Surrogate-model predictions for real and hypothetical materials (not first-principles results):

Calculations on a-Ag19Ge8Si6Sn67 with ML-r2SCAN+rVV10 (remark: a learned potential made the glass) yield a Young's modulus of 46 GPa.
With ML-r2SCAN+rVV10, we obtain for glassy Si0.94Nb0.06OxNy (N/(N+O) = 0.36) (remark: a learned potential made the glass) a Young's modulus of 127 GPa.
With ML-r2SCAN+rVV10, we obtain for glassy Hf0.81Mg0.1W0.09O1.99 (remark: a learned potential made the glass) a Young's modulus of 131 GPa.
With ML-r2SCAN+rVV10, we obtain for glassy Te87Zn13 (remark: a learned potential made the glass) a Young's modulus of 21 GPa.
Calculations on glassy Se8Te76Zn16 with ML-r2SCAN+rVV10 (remark: a learned potential made the glass) yield a Young's modulus of 22 GPa.
Calculations on glassy SnO2-MgO-ZnO (32 mol% MgO and 28 mol% ZnO, balance SnO2) with ML-r2SCAN+rVV10 (remark: a learned potential made the glass) yield a Young's modulus of 122 GPa.
Calculations on glassy PbO-SiO2-La2O3 (36.1 mol% SiO2 and 9.3 mol% La2O3, balance PbO) with ML-r2SCAN+rVV10 (remark: a learned potential made the glass) yield a Young's modulus of 44 GPa.
Calculations on glassy SnO2-ZnO-SiO2 (33 mol% ZnO and 27 mol% SiO2, balance SnO2) with ML-r2SCAN+rVV10 (remark: a learned potential made the glass) yield a Young's modulus of 98 GPa.
Calculations on amorphous La69Nb25Hf6 oxide with ML-r2SCAN+rVV10 (remark: a learned potential made the glass) yield a Young's modulus of 83 GPa.
With ML-r2SCAN+rVV10, we obtain for glassy Al2O3-SrO-ZrO2 (32.7 mol% SrO and 31.3 mol% ZrO2, balance Al2O3) (remark: a learned potential made the glass) a Young's modulus of 100 GPa.
With ML-r2SCAN+rVV10, we obtain for glassy Nb2O5-SiO2-Al2O3-ZrO2 (36.8 mol% Nb2O5, 13.5 mol% Al2O3 and 10.5 mol% ZrO2, balance SiO2) (remark: a learned potential made the glass) a Young's modulus of 72 GPa.
With ML-r2SCAN+rVV10, we obtain for amorphous Al37Hf34Lu29 oxide (remark: a learned potential made the glass) a Young's modulus of 138 GPa.
Calculations on glassy Ge35Sb28Se6Te31 with ML-r2SCAN+rVV10 (remark: a learned potential made the glass) yield a Young's modulus of 31 GPa.
With ML-r2SCAN+rVV10, we obtain for amorphous Si76Hf24 oxynitride with 60% N (remark: a learned potential made the glass) a Young's modulus of 165 GPa.
Calculations on a-Ag20As38Ga42 with ML-r2SCAN+rVV10 (remark: a learned potential made the glass) yield a Young's modulus of 57 GPa.
Calculations on glassy TiO2-Al2O3-K2O (20.5 mol% Al2O3 and 7.7 mol% K2O, balance TiO2) with ML-r2SCAN+rVV10 (remark: a learned potential made the glass) yield a Young's modulus of 106 GPa.
With ML-r2SCAN+rVV10, we obtain for glassy Y2O3-SiO2-K2O-SrO (29 mol% SiO2, 13.7 mol% K2O and 9.7 mol% SrO, balance Y2O3) (remark: a learned potential made the glass) a Young's modulus of 79 GPa.
With ML-r2SCAN+rVV10, we obtain for amorphous Ti79La21 oxide (remark: a learned potential made the glass) a Young's modulus of 112 GPa.
With ML-r2SCAN+rVV10, we obtain for amorphous Si77C11N12 at 2.412 g/cm³ (remark: a learned potential made the glass) a Young's modulus of 139 GPa.
Calculations on glassy Co42H58 (2.033 g/cm3) with ML-r2SCAN+rVV10 (remark: a learned potential made the glass) yield a Young's modulus of 143 GPa.
With ML-r2SCAN meta-GGA, we obtain for a-Co63Ge37 (remark: a learned potential made the glass; the modulus is about 15% above a fully relaxed glass's) a Young's modulus of 125 GPa.
With ML-r2SCAN+rVV10, we obtain for glassy Ge12S41Si47 (remark: a learned potential made the glass) a Young's modulus of 46 GPa.
Calculations on glassy ZrO2-Bi2O3-HfO2 (16.4 mol% HfO2 and 9.3 mol% Bi2O3, balance ZrO2) with ML-r2SCAN+rVV10 (remark: a learned potential made the glass) yield a Young's modulus of 120 GPa.
Calculations on amorphous Se80Si11Pb9 oxide with ML-r2SCAN+rVV10 (remark: a learned potential made the glass) yield a Young's modulus of 38 GPa.
With ML-r2SCAN+rVV10, we obtain for glassy SiO2-Y2O3-La2O3-ZrO2 (19.5 mol% Y2O3, 14.8 mol% La2O3 and 14.8 mol% ZrO2, balance SiO2) (remark: a learned potential made the glass) a Young's modulus of 92 GPa.
Calculations on amorphous Ga10Te63Se27 with ML-r2SCAN+rVV10 (remark: a learned potential made the glass) yield a Young's modulus of 20 GPa.
With ML-r2SCAN+rVV10, we obtain for glassy In2O3-SnO2-Ga2O3-WO3 (36.8 mol% In2O3, 14.7 mol% WO3 and 10.3 mol% Ga2O3, balance SnO2) (remark: a learned potential made the glass) a Young's modulus of 106 GPa.
Calculations on glassy Hf0.77Si0.12La0.11O1.945 with ML-r2SCAN+rVV10 (remark: a learned potential made the glass) yield a Young's modulus of 128 GPa.
With ML-r2SCAN+rVV10, we obtain for amorphous Ti oxynitride with 47% N (remark: a learned potential made the glass) a Young's modulus of 160 GPa.
With ML-r2SCAN+rVV10, we obtain for glassy Ge0.79Al0.14Ga0.07O1.895 (remark: a learned potential made the glass) a Young's modulus of 52 GPa.
Calculations on a-Al27Mo29W44 with ML-r2SCAN meta-GGA (remark: a learned potential made the glass; the modulus is about 15% above a fully relaxed glass's) yield a Young's modulus of 192 GPa.
Calculations on glassy Ge14Se23Y63 with ML-r2SCAN+rVV10 (remark: a learned potential made the glass) yield a Young's modulus of 62 GPa.